Surrogate-model predictions

Formula, Space group, System, Method, Remark, Result
anatase titanium dioxide, -, "vanadium interstitial migration, 2+ charge state", ML-estimated r2SCAN meta-GGA, -, migration barrier 1.15 eV
indium phosphide (InP), -, "Ni interstitial migration, 1+ charge state", estimated r2SCAN meta-GGA, -, migration barrier 0.56 eV
2H-tungsten diselenide, P6₃/mmc, Sb–Sc complex (Sb(W)–Sc(W)), ML-predicted HSE06 hybrid DFT, shallow levels aren't counted, (−1/0) thermodynamic transition level above the valence band edge 0.48 eV
hexagonal lanthanum oxide, P-3m1, S–Zn complex (S(O)–Zn(La)), ML-estimated HSE06 hybrid DFT, shallow levels aren't counted, (+1/+3) thermodynamic transition level above the valence band edge 1.94 eV
HZO (HfZrO₄), Pc, "Cu–Hf complex (Cu(Zr)–Hfᵢ), ordered mixed crystal", ML-predicted HSE06 hybrid DFT, -, complex binding energy (positive means attraction) for Cu(Zr)′′′ + Hfᵢ•••• → (Cu(Zr)–Hfᵢ)• 3.92 eV
o-hafnium oxide, Pca2₁, C–Lu complex (C(O)–Lu(Hf)), ML-estimated HSE06 hybrid DFT, -, complex binding energy (positive means attraction) for C(O)••• + Lu(Hf)′ → (C(O)–Lu(Hf))•• 0.73 eV
4H-SiC, P63mc, Be on Si's site next to Cr on C's site, ML-predicted HSE06 hybrid DFT, shallow levels aren't counted, (−2/−1) thermodynamic transition level above the valence band edge 2.88 eV
cubic AsGa, -, pair made of bromine substituting for arsenic and the sodium interstitial, ML-predicted HSE06 hybrid DFT, -, complex binding energy (positive means attraction) for Fermi level in the middle of the gap -0.59 eV
gallium nitride (GaN), -, Mg–Cl complex (Mg(Ga)–Clᵢ), estimated HSE06 hybrid DFT, shallow levels aren't counted, (−1/0) thermodynamic transition level above the valence band edge 2.88 eV
alpha-alumina, R-3c, Li–O complex (Li(Al)–Oᵢ), ML-predicted HSE06 hybrid DFT, -, complex binding energy (positive means attraction) for Li(Al)× + Oᵢ• → (Li(Al)–Oᵢ)• 1.85 eV
AlAs, F-43m, "W migration by the vacancy mechanism, zinc-blende, on Al's site, paired with a vacancy of Al, charge 0", ML-r2SCAN meta-GGA, -, migration barrier 2.24 eV
monoclinic zirconia, -, "V(Zr)-mediated Cu(Zr) diffusion, 6- charge state", surrogate r2SCAN meta-GGA, -, migration barrier 2.25 eV
tetragonal tin monoxide, -, "Ta interstitial migration, 1+ charge state", surrogate r2SCAN meta-GGA, -, migration barrier 1 eV
alpha-quartz SiO2, P3221, Al on Si's site next to Sb on Si's site, estimated HSE06 hybrid DFT, shallow levels aren't counted, (−2/0) thermodynamic transition level below the conduction band edge 2.07 eV
aluminum nitride (AlN), -, Sb–vacancy complex (Sb(Al)–V(Al)), ML-predicted HSE06 hybrid DFT, shallow levels aren't counted, (−1/0) thermodynamic transition level below the conduction band edge 3.58 eV
β-Ga2O3, C2/m, Ti on Ga's site next to interstitial Be, surrogate HSE06 hybrid DFT, -, complex binding energy (positive means attraction) for Ti(Ga)× + Beᵢ× → (Ti(Ga)–Beᵢ)× 0.09 eV
2H-molybdenum disulfide, -, Sb–vacancy complex (Sb(Mo)–V(S)), estimated HSE06 hybrid DFT, -, complex binding energy (positive means attraction) for Sb(Mo)′ + V(S)′ → (Sb(Mo)–V(S))′′ -0.04 eV
tungstenite (tungsten disulfide), P6₃/mmc, Re–Ti complex (Re(W)–Ti(W)), ML-estimated HSE06 hybrid DFT, shallow levels aren't counted, (−1/0) thermodynamic transition level above the valence band edge 0.19 eV
gallium antimonide (GaSb), -, W–W complex (W(Ga)–W(Ga)), ML-estimated HSE06 hybrid DFT, -, complex binding energy (positive means attraction) for W(Ga)• + W(Ga)• → (W(Ga)–W(Ga))•• -0.05 eV
rutile tin dioxide, -, O–Fe complex (O(Sn)–Feᵢ), ML-HSE06 hybrid DFT, -, complex binding energy (positive means attraction) for O(Sn)′′ + Feᵢ• → (O(Sn)–Feᵢ)′ 3.39 eV
zinc blende boron nitride, -, Al–In complex (Al(B)–In(B)), surrogate HSE06 hybrid DFT, -, complex binding energy (positive means attraction) for Al(B)× + In(B)× → (Al(B)–In(B))× -0.36 eV
α-calcium fluoride, -, Ge–Li complex (Ge(Ca)–Li(Ca)), ML-HSE06 hybrid DFT, -, complex binding energy (positive means attraction) for Ge(Ca)′′ + Li(Ca)′ → (Ge(Ca)–Li(Ca))′′′ -0.4 eV
HfSiO4, I41/amd, As on Si's site next to Sc on Si's site, ML-estimated HSE06 hybrid DFT, -, complex binding energy (positive means attraction) for As(Si)• + Sc(Si)′ → (As(Si)–Sc(Si))× 0.38 eV
cubic yttrium oxide, -, Sn–Zn complex (Sn(Y)–Zn(Y)), ML-HSE06 hybrid DFT, -, complex binding energy (positive means attraction) for Sn(Y)• + Zn(Y)′ → (Sn(Y)–Zn(Y))× 0.59 eV
diamond cubic Si, Fd-3m, S on Si's site next to interstitial Cr, estimated HSE06 hybrid DFT, shallow levels aren't counted, (0/+1) thermodynamic transition level below the conduction band edge 0.17 eV
germanium (Ge), -, H–Li complex (Hᵢ–Liᵢ), ML-estimated HSE06 hybrid DFT, -, complex binding energy (positive means attraction) for neutral pair from neutral constituents 1.44 eV
α-quartz GeO2, P3121, Sn on Ge's site next to interstitial H, ML-HSE06 hybrid DFT, shallow levels aren't counted, (−1/+1) thermodynamic transition level above the valence band edge 4.38 eV
rhombohedral lanthanum aluminate, -, Ag–H complex (Ag(La)–Hᵢ), ML-estimated HSE06 hybrid DFT, -, complex binding energy (positive means attraction) for Ag(La)′′ + Hᵢ′ → (Ag(La)–Hᵢ)′′′ 0.1 eV
silver (Ag), -, V(Ag)-mediated Pd(Ag) diffusion, ML-estimated r2SCAN meta-GGA, -, migration barrier 0.72 eV
bixbyite indium oxide, -, Al–Cr complex (Al(In)–Crᵢ), ML-estimated HSE06 hybrid DFT, shallow levels aren't counted, (+2/+3) thermodynamic transition level above the valence band edge 1.42 eV
tetragonal strontium titanate, -, Fe–Mg complex (Fe(Sr)–Mg(Ti)), estimated HSE06 hybrid DFT, -, complex binding energy (positive means attraction) for Fermi level at the conduction band minimum -0.06 eV
InGaZnO4, P2/m, "Nb on Zn's site next to Ti on Ga's site, an ordered alloy", ML-estimated HSE06 hybrid DFT, shallow levels aren't counted, (+2/+3) thermodynamic transition level above the valence band edge 2.29 eV